formula  method  remark  conduction band offset of the second layer with respect to the first layer [eV]
interface of InP with ZnₓCd₁₋ₓTe (x = 0.5) grown on InP(001)  ML-HSE06 with spin–orbit coupling  this method failed a lab check  0.77
interface of InₓGa₁₋ₓAs (x = 0.9375) with InₓGa₁₋ₓAs (x = 0.25) grown on InP(001)  ML-HSE06 with spin–orbit coupling  this method failed a lab check  0.23
interface of In₀.₁₂₅Al₀.₈₇₅As₀.₂₅Sb₀.₇₅ with AlₓGa₁₋ₓSb (x = 0.0625) grown on GaAs(001)  ML-HSE06 with spin–orbit coupling  this method failed a lab check  0.21
In0.75Ga0.25As/In0.875Ga0.125As on In0.555Ga0.445As(001)  ML-HSE06 with spin–orbit coupling  this method failed a lab check  -0.04
interface of In₀.₁₈₇₅Ga₀.₈₁₂₅As₀.₃₁₂₅Sb₀.₆₈₇₅ with In₀.₄₃₇₅Ga₀.₅₆₂₅As₀.₅₆₂₅P₀.₄₃₇₅ grown on In₀.₆₂₅Al₀.₃₇₅As(001)  ML-HSE06 with spin–orbit coupling  this method failed a lab check  -0.23
Al0.625Ga0.375N/In0.0625Ga0.9375N on GaN(10−10)  ML-HSE06 with spin–orbit coupling  this method failed a lab check  -0.78
interface of Si₁₋ₓGeₓ (x = 0.75) with Si₁₋ₓGeₓ (x = 0.625) grown on Si₀.₂₅Ge₀.₇₅(001)  ML-HSE06 with spin–orbit coupling  this method failed a lab check  -0.13
In0.5Al0.375Ga0.125As/MgS0.25Se0.75 on GaAs(001)  ML-HSE06 with spin–orbit coupling  this method failed a lab check  0.40
In0.5625Ga0.4375As/Al0.5Ga0.5As0.625Sb0.375 on In0.875Al0.125As(001)  ML-HSE06 with spin–orbit coupling  this method failed a lab check  0.83
GaAs0.25Sb0.75/Al0.6875Ga0.3125As0.625Sb0.375 on In0.05Ga0.95As(001)  ML-HSE06 with spin–orbit coupling  this method failed a lab check  0.00
interface of InₓAl₁₋ₓN (x = 0.25) with AlₓGa₁₋ₓN (x = 0.75) grown on AlN(101̄0)  ML-HSE06 with spin–orbit coupling  this method failed a lab check  0.94
interface of InₓAl₁₋ₓAs (x = 0.5) with ZnSe₁₋ₓTeₓ (x = 0.375) grown on InP(001)  ML-HSE06 with spin–orbit coupling  this method failed a lab check  0.23
interface of In₀.₆₈₇₅Ga₀.₃₁₂₅As₀.₃₇₅P₀.₆₂₅ with AlAs₁₋ₓSbₓ (x = 0.375) grown on AlAs(001)  ML-HSE06 with spin–orbit coupling  this method failed a lab check  0.31
interface of In₀.₁₂₅Ga₀.₈₇₅P₀.₉₃₇₅Sb₀.₀₆₂₅ with Hg₀.₁₈₇₅Zn₀.₃₇₅Mg₀.₄₃₇₅S grown on GaP(110)  ML-HSE06 with spin–orbit coupling  this method failed a lab check  -0.22
In0.375Ga0.625As0.8125Sb0.1875/MgSe0.75Te0.25 on GaSb(001)  ML-HSE06 with spin–orbit coupling  this method failed a lab check  1.24
In0.8125Ga0.1875As0.4375Sb0.5625/In0.75Al0.0625Ga0.1875As0.375Sb0.625 on InAs(110)  ML-HSE06 with spin–orbit coupling  this method failed a lab check  0.11
interface of Zn₀.₇₅Cd₀.₂₅Se₀.₆₈₇₅Te₀.₃₁₂₅ with In₀.₈₁₂₅Al₀.₁₈₇₅As₀.₃₁₂₅Sb₀.₆₈₇₅ grown on Zn₀.₅₆₂₅Cd₀.₄₃₇₅Se(001)  ML-HSE06 with spin–orbit coupling  this method failed a lab check  -0.10
In0.125Ga0.875As/In0.125Al0.375Ga0.5As on In0.875Ga0.125P(001)  ML-HSE06 with spin–orbit coupling  this method failed a lab check  0.39
interface of Zn₀.₅₆₂₅Cd₀.₀₆₂₅Mg₀.₃₇₅S₀.₁₂₅Te₀.₈₇₅ with InₓAl₁₋ₓAs (x = 0.875) grown on InP(001)  ML-HSE06 with spin–orbit coupling  this method failed a lab check  -1.23
interface of GaAs₁₋ₓPₓ (x = 0.4375) with GaAs grown on GaP(001)  ML-HSE06 with spin–orbit coupling  this method failed a lab check  -0.10
interface of InₓGa₁₋ₓAs (x = 0.625) with MgS₁₋ₓSeₓ (x = 0.6875) grown on GaAs(001)  ML-HSE06 with spin–orbit coupling  this method failed a lab check  0.94
InP/In0.4375Al0.5625As0.375P0.625 on ZnSe0.8125Te0.1875(110)  ML-HSE06 with spin–orbit coupling  this method failed a lab check  0.37
Si0.09375Ge0.90625/AlAs on GaAs(110)  ML-HSE06 with spin–orbit coupling  this method failed a lab check  0.01
interface of ZnₓCd₁₋ₓSe (x = 0.1875) with In₀.₀₆₂₅Al₀.₅₆₂₅Ga₀.₃₇₅As grown on Zn₀.₁₂₅Cd₀.₈₇₅Se(001)  ML-HSE06 with spin–orbit coupling  this method failed a lab check  0.61